Learned estimates of DFT results for real and hypothetical materials (not calculations).

When antisite As on the Te sublattice in YSbSi2As8Te6 in P-1, triclinic is calculated with ML-r2SCAN with HSE06 band edges (remark: further charges may be stable), the transition level above valence band (+1/0) is 0.16 eV.

We ran ML-r2SCAN+rVV10 on cubic BaZrO3(100) on a hexagonal InN(11-20) substrate (remark: this method failed a lab check) and found that its work of separation is 2.06 J/m².

When amorphous Hf66Co34 oxide is calculated with ML-r2SCAN with HSE06's shift (remark: a learned potential made the glass; this method failed a lab check), the predicted Tauc gap is 4.24 eV.

When hexagonal Nb4AlC3(0001)/orthorhombic SrSnO3(010) is calculated with ML-r2SCAN+rVV10 with HSE06 band edges (remark: this method failed a lab check), the electron barrier is 0.04 eV.

We ran ML-r2SCAN with HSE06's shift on amorphous La0.42Ti0.37Y0.21Ox (remark: a learned potential made the glass; this method failed a lab check) and found that its predicted Tauc gap is 4.63 eV.

When TiCr4(PO4)4 in P1, triclinic is calculated with ML-r2SCAN+U, the mean electron mass is 15.7 electron masses.

We ran ML-HSE06 on Y2ThSiON4 in I4/mcm, tetragonal and found that its electronic permittivity is 6.18.

When trigonal MgCl2(0001) on a pyrochlore Ca2Ta2O7(100) substrate is calculated with ML-r2SCAN+rVV10 (remark: this method failed a lab check), the work of separation is 0.22 J/m².

We ran ML-r2SCAN with HSE06 band edges on a W-for-vanadium substitution in TlVO(SO4)2 in P212121, orthorhombic (defect formation energy minimized over growth conditions) (remark: further charges may be stable) and found that its formation energy with Fermi level in mid gap is -0.10 eV.

When Fd-3m Bi2Ir2O7(111) on R-3m MgCN2(01-12) is calculated with ML-r2SCAN+rVV10 (remark: this method failed a lab check), the work of separation is 0.98 J/m².

We ran ML-r2SCAN on ScBi2O4Cl in P4/mmm, tetragonal and found that its electronic permittivity is 5.34.

We ran ML-r2SCAN on Pu4Be4Ge19 in P-43m and found that its bulk modulus is 75 GPa.

When a solid solution of antimony in nickel at a temperature of 450 K is calculated with ML-r2SCAN, the free energy of segregation to grain boundaries is -0.76 eV.

When CuGa4O7 in Cmcm is calculated with ML-HSE06, on the structure from r2SCAN+U, the electronic permittivity is 3.53.

When ordered In3.5Ga0.5Bi2Se9 in P21/m, monoclinic is calculated with ML-r2SCAN and r2SCAN+rVV10, the static permittivity is 29.9.

We ran ML-r2SCAN and HSE06 on PbCu(CO3)F2 in Pbcm and found that its static permittivity is 18.0.